Machine-learning estimates, not calculations

When the tetragonal cobalt distannide (100)/fcc platinum(100) interface is calculated with estimated r²SCAN+rVV10, the work of separation (WoS) is 3.51 J m-2. We ran estimated r²SCAN+rVV10 on the Si-terminated trimolybdenum silicide (110)/palladium(001) interface (remark: this method has passed no lab check, and failed one on pairs that react) and found that its interfacial cleavage energy is 4.3 J m-2. When the trigonal palladium thiophosphate (0001)/fluorite calcium fluoride (111) interface is calculated with estimated r²SCAN+rVV10, the work of separation (WoS) is 0.12 J m-2. When the orthorhombic lanthanum yttrium oxide (100)/cubic beryllium sulfide (110) interface is calculated with estimated r²SCAN+rVV10, the work of separation (WoS) is 1.44 J m-2. When C2/m Ni3Sn4(100) on Fm-3m YB12(100) is calculated with estimated r²SCAN+rVV10, the work of separation (WoS) is 2.62 J m-2. When the diamond-structured carbon(001)/barium(110) interface is calculated with estimated r²SCAN+rVV10 (remark: this method failed its lab check), the interfacial cleavage energy is 2.09 J m-2. We ran estimated r²SCAN+rVV10 on the cubic scandium trialuminide (110)/hexagonal nickel arsenide (10-10) interface and found that its work of separation (WoS) is 2.41 J m-2. We ran estimated r²SCAN+rVV10 on the hexagonal titanium(10-11)/hexagonal LaCu2(10-11) interface and found that its work of separation (WoS) is 2.91 J m-2. When R-3c Zr3O(0001) on Pm-3m HfIr3(110) is calculated with estimated r²SCAN+rVV10, the work of separation (WoS) is 6.29 J m-2. We ran estimated r²SCAN+rVV10 on the aragonite-type lanthanum borate (011)/monoclinic SrGa4O7(100) interface and found that its work of separation (WoS) is 1.84 J m-2. When the L12 VIr3(111)/hexagonal Mo2GaC(0001) interface is calculated with estimated r²SCAN+rVV10, the work of separation (WoS) is 5.87 J m-2. When Fe(110) on NaF(001) (rock salt structure) is calculated with estimated r²SCAN+rVV10 (remark: this method failed a lab check: a work of adhesion's change between two substrates), the interfacial cleavage energy is 0.46 J m-2. When the rhombohedral PdCoO2(0001)/tetragonal barium hydride iodide (001) interface is calculated with estimated r²SCAN+rVV10 (remark: this method failed a lab check: work of separation), the work of separation (WoS) is 1.22 J m-2. We ran estimated r²SCAN+rVV10 on the orthorhombic titanium monosilicide (001)/orthorhombic barium zinc oxysulfide (110) interface (remark: this method failed a lab check: work of separation) and found that its work of separation (WoS) is 2.26 J m-2. We ran estimated r²SCAN+rVV10 on Pm-3m Ba3SnO(110) on P63mc GaN(11-20) (remark: this method failed a lab check: work of separation) and found that its work of separation (WoS) is 1.09 J m-2. When P-3m1 ThCu2P2(10-11) on P63mc MgTe(11-20) is calculated with estimated r²SCAN+rVV10, the work of separation (WoS) is 0.44 J m-2.